Estimated by a model fitted to DFT

Calculations on Re on Ga's site next to interstitial N in InGaZnO4 (P2/m) (an ordered alloy) with estimated HSE06 yield a binding energy (positive if they attract) (Re_Ga(+1) + N_i(0) → Re_Ga–N_i(+1)) of 1.48 eV.

With estimated r2SCAN, we obtain for the Br interstitial, q = +3 in Cu2O (Pn-3m) (cuprite) a migration barrier of 0.85 eV.

Calculations on mobile interstitial Fe carrying total charge +3 in α-quartz SiO2 with ML-estimated r2SCAN yield a migration energy of 0.24 eV.

Calculations on F on C's site next to interstitial O in C (Fd-3m) with ML-predicted HSE06 (remark: shallow levels aren't counted) yield a thermodynamic charge transition level (+2/+1) from the valence band of 0.37 eV.